At the ML-r²SCAN level, Ba3SrB4Mo2 (P-43m, no. 215) shows a shear modulus of 13.0 GPa. According to ML-r²SCAN, CuScZr2N4 (P63/mmc, no. 194) has a shear modulus of 66 GPa.